Estimates only: a machine-learned model predicted what each named method would give, and no value below is a calculation or measurement. Some random noise has been added.

Density functional theory with ML-r2SCAN puts the interfacial dopant segregation energy for a single Bi atom replacing Si at the interface that SiGe(110) forms with V (remark: an idealized interface) at -0.6 eV.
The ML-r2SCAN data give the dopant segregation energy (best interface site relative to the semiconductor interior, negative if the interface is preferred) for the Se-on-Si substitution where Ta meets SiGe(110) (remark: an idealized interface) as -2.18 eV.
In the case of a single Te atom replacing Si at the W5Si3 (W5Si3 type)/Si(111) interface (remark: an idealized interface), the interfacial segregation energy from ML-r2SCAN is about -1.4 eV.
For interstitial Cl at the interface between Cd (hcp) and Si(111) (remark: an idealized interface), we find the ML-r2SCAN minimum segregation energy (interface minus semiconductor interior, at the most favourable site) to be about -5.08 eV.
As for one H atom in an interstitial position at an interface site in the Ni2Si (Co2Si type)/SiGe(110) stack (remark: an idealized interface), the dopant segregation energy (best interface site relative to the semiconductor interior, negative if the interface is preferred) with ML-r2SCAN comes out at about -1.08 eV.
When B substituting for Ge in the interfacial region of Mo3Ge/Ge(110) (remark: an idealized interface) is treated with ML-r2SCAN, the best-site segregation energy (interface minus semiconductor interior) is -0.2 eV.
For the segregation energy of one F atom in an interstitial position at the interface of Mo3Ge (A15) on Si(110) (remark: an idealized interface), ML-r2SCAN yields -2.0 eV.
With exchange and correlation described by ML-r2SCAN, the interface segregation energy (referenced to the dopant inside the semiconductor, negative if the best interface site attracts it) for an interstitial Cu atom at the interface between Hf3Si2 and Si(111) (remark: an idealized interface) is -2.0 eV.
For a single N atom replacing Si sitting between the TiOs film and the Si(111) surface (remark: an idealized interface), ML-r2SCAN gives the bulk-to-interface segregation energy as -3.5 eV.
